Predictions of a model fitted to DFT for possibly hypothetical materials (not simulated directly)

At the ML-r2SCAN level, Os2C (P42/mnm) shows a universal anisotropy of 0.57. At the ML-r2SCAN+U level, Cd3Pa2O8 (C2/m) shows an estimated E_gap with SO coupling of 2.71 eV. According to ML-HSE06, Mo16SnO19(SO3)7 (P1) has a total magnetic moment per atom of 0.001 μB per atom. According to ML-r2SCAN, RhRu3Si4 (Pmm2) has a universal anisotropy of 0.41. According to ML-r2SCAN, PbHf3O8 (I-42m) has a stabilisation energy of the electron polaron of 143 meV. At the ML-r2SCAN+rVV10 level, Fe (110) in contact with TiSi (210) (FeB type) (remark: this method failed a lab check) shows an equilibrium contact angle of 70 °. At the ML-r2SCAN level, Sr2BeY2Fe2Nb2As2N6S (I4/mmm) shows a total magnetic moment per atom of 0.000 μB per atom. At the ML-r2SCAN level, BaSrRh2Ge2 (P4mm) shows a longitudinal wave velocity of 3.30 km s⁻¹.